Properties predicted by machine learning for real and hypothetical materials (not first-principles results):

[ML-r2SCAN meta-GGA] ZrCu4In3 [I4/mmm, No. 139]: shear modulus of elasticity = 43.2 GPa